Estimated by a model fitted to DFT

{"formula": "HfO2", "sg": "Pca21", "case": "Be on Hf's site next to S on O's site", "xc": "ML-hybrid DFT (HSE06)", "binding energy (positive if they attract) (Be_Hf(-2) + S_O(+4) → Be_Hf–S_O(+2)) [eV]": 4.62}
{"formula": "wurtzite ZnO", "sg": "#186", "case": "hydrogen-niobium pair (Hᵢ–Nb(Zn))", "xc": "ML-predicted hybrid DFT (HSE06)", "binding energy (positive if they attract) (Nb_Zn(+1) + H_i(+1) → Nb_Zn–H_i(+2)) [eV]": -0.43}